Output of a DFT surrogate for known or invented materials.

## LaMnP [I41md]
ML-r2SCAN meta-GGA results
universal anisotropy index: 0.135

## orthorhombic La2Cu3Ge5 [No. 72]
ML-r2SCAN meta-GGA results
universal anisotropy index: 0.31

## orthorhombic CoZrO4 [No. 65]
ML-r²SCAN+U results
universal anisotropy index: 2.51

## MgMn3O5 [R3m]
ML-r²SCAN+U results
universal anisotropy index: 1.01

## orthorhombic ScNb6Pt [No. 38]
ML-r2SCAN meta-GGA results
universal anisotropy index: 0.227

## hexagonal YMn2Ir3 [No. 191]
ML-r2SCAN meta-GGA results
universal anisotropy index: 0.148

## Cu3MgTe4 [P-43m]
ML-r2SCAN meta-GGA results
universal anisotropy index: 1.76

## orthorhombic BaSeO4 [No. 57]
ML-r2SCAN meta-GGA results
universal anisotropy index: 0.78

## tetragonal YSc2ZnO [No. 123]
ML-r2SCAN meta-GGA results
universal anisotropy index: 0.089

## monoclinic ZnInAgSe2S [No. 8]
ML-r²SCAN+rVV10 results
universal anisotropy index: 1.09

## triclinic C9H11N3O3S2 [No. 2]
ML-r²SCAN+rVV10 results
universal anisotropy index: 4.2

## monoclinic Cd5(BO3)3Cl [No. 8]
ML-r2SCAN meta-GGA results
universal anisotropy index: 0.75

## tetragonal YVO4 [No. 88]
ML-r2SCAN meta-GGA results
universal anisotropy index: 0.40

## triclinic LiV(SO4)2 [No. 2]
ML-r²SCAN+U results
universal anisotropy index: 1.61

## tetragonal Mn2LiCo [No. 123]
ML-r2SCAN meta-GGA results
universal anisotropy index: 1.35

## orthorhombic La3Cu2Ge2Bi2PtRh [No. 71]
ML-r2SCAN meta-GGA results
universal anisotropy index: 0.278

## orthorhombic CaAg4Al [No. 65]
ML-r²SCAN+rVV10 results
universal anisotropy index: 0.260

## LuPdBi2 [Cmcm]
ML-r2SCAN meta-GGA results
universal anisotropy index: 0.97

## orthorhombic MnInF5 [No. 55]
ML-r²SCAN+U results
universal anisotropy index: 2.25

## hexagonal La3Mg6Sc3Ir4Rh2 [No. 189]
ML-r2SCAN meta-GGA results
universal anisotropy index: 0.209

## monoclinic Y4LaAs2Se [No. 10]
ML-r²SCAN+rVV10 results
universal anisotropy index: 0.72

## La4WIr5 [P4/mmm]
ML-r2SCAN meta-GGA results
universal anisotropy index: 0.69

## tetragonal Y2ZnCo3Si4 [No. 115]
ML-r2SCAN meta-GGA results
universal anisotropy index: 0.233

## orthorhombic Hf4ScIr7Rh6 [No. 65]
ML-r2SCAN meta-GGA results
universal anisotropy index: 0.36